Machine-learning estimates, not calculations

ML-r²SCAN+rVV10 gives a film of Sr (10$\bar{1}$0) on CuGaTe$_2$ (110) (remark: this method failed a lab check: work of separation) a W$_{sep}$ of 1.46 J/m2.